Estimates, from a fitted model

# ML-estimated total thermal conductivity [W/(m K)]; ML-estimated melting temperature [kelvin]
NbSe1.5S0.5 4.73, 1468
Cs0.8K0.2F 0.69, 951
W0.55Re0.45 33.0, 3102
Cd0.95Be0.05Se 3.67, 1406
Dy3SbO7 (Fm-3m) 1.73, 2361
ZrCd3Se2Br6 0.62, 885
BaBiPbS3F 0.71, 1167
SmCoSb 2.30, 1673